Machine-learning estimates, not calculations

We ran estimated r2SCAN+rVV10 on ferroelectric orthorhombic ZrO2(100) deposited on CaMg2As2(0001) and found that its work of separation is 1.54 J/m².
We ran estimated r2SCAN+rVV10 on Pa-3 MgTe2(110) on Cmc21 BaZnF4(010) and found that its work of separation is 0.4 J/m².
We ran estimated r2SCAN+rVV10 on ZrPtGe(100) deposited on CsPbCl3(100) (remark: this method failed a lab check: work of separation) and found that its work of separation is 1.9 J/m².
When CuS2(110) deposited on NdScO3(100) is calculated with estimated r2SCAN+rVV10 (remark: this method failed a lab check: work of separation), the work of separation is 1.27 J/m².
When Cmce CoGe2(110) on P-3m1 Ta2C(01-11) is calculated with estimated r2SCAN+rVV10, the work of separation is 3.61 J/m².
We ran estimated r2SCAN+rVV10 on Cu(111) on VN(001) (rock salt structure) (remark: this method has passed no lab check, and failed one on pairs that react) and found that its work of separation is 1.83 J/m².
We ran estimated r2SCAN+rVV10 on R-3m HgIn(10-14) on F-43m SiGe(110) (remark: this method failed a lab check: work of separation) and found that its work of separation is 1.61 J/m².
When Ta(110) deposited on GaSe(0001) [P63/mmc] is calculated with estimated r2SCAN+rVV10 (remark: this method failed a lab check: work of separation), the work of separation is 1.71 J/m².
We ran estimated r2SCAN+rVV10 on MgCu2(111) deposited on CoGa3(111) and found that its work of separation is 2.54 J/m².
When I4/mmm MoSi2(110) on P-3m1 Ta2C(0001) is calculated with estimated r2SCAN+rVV10, the work of separation is 5.03 J/m².
When Sc2Se3(001) deposited on CaCN2(11-20) is calculated with estimated r2SCAN+rVV10, the work of separation is 0.66 J/m².
When R-3m PdCoO2(01-12) on F-43m TiNiSn(100) is calculated with estimated r2SCAN+rVV10 (remark: this method failed a lab check: work of separation), the work of separation is 2.82 J/m².
We ran estimated r2SCAN+rVV10 on P-6m2 WC(10-10) on P-3m1 MgBr2(0001) (remark: this method failed a lab check: work of separation) and found that its work of separation is 0.31 J/m².
We ran estimated r2SCAN+rVV10 on Cr5B3(112) deposited on ThS2(001) (remark: this method failed a lab check: work of separation) and found that its work of separation is 2.62 J/m².
We ran estimated r2SCAN+rVV10 on NbTe2(20-1) deposited on NdPt2(111) and found that its work of separation is 1.71 J/m².
We ran estimated r2SCAN+rVV10 on TiGa3(001) deposited on CuInSe2(103) (remark: this method failed a lab check: work of separation) and found that its work of separation is 1.69 J/m².
We ran estimated r2SCAN+rVV10 on SnO2(110) deposited on HfGeO4(112) and found that its work of separation is 1.89 J/m².
We ran estimated r2SCAN+rVV10 on TaAs(001) deposited on CoPt(101) and found that its work of separation is 4.1 J/m².
We ran estimated r2SCAN+rVV10 on Be(0001) on Y-ended YB2(0001) (aluminium diboride structure) (remark: this method has passed no lab check, and failed one on pairs that react) and found that its work of separation is 2.78 J/m².
We ran estimated r2SCAN+rVV10 on LaPd3(110) deposited on TaSi2(0001) and found that its work of separation is 3.75 J/m².
We ran estimated r2SCAN+rVV10 on Ir(111) deposited on TmIn3(110) and found that its work of separation is 3.43 J/m².
We ran estimated r2SCAN+rVV10 on Pm-3m ScAl3(110) on Fm-3m BaO(100) (remark: this method failed a lab check: work of separation) and found that its work of separation is 1.48 J/m².
When VB(101) (CrB structure) covered by Pb(001) is calculated with estimated r2SCAN+rVV10 (remark: this method has passed no lab check, and failed one on pairs that react), the work of separation is 1.69 J/m².
We ran estimated r2SCAN+rVV10 on Ag2F(01-11) deposited on ZnSe(110) (remark: this method failed a lab check: work of separation) and found that its work of separation is 0.76 J/m².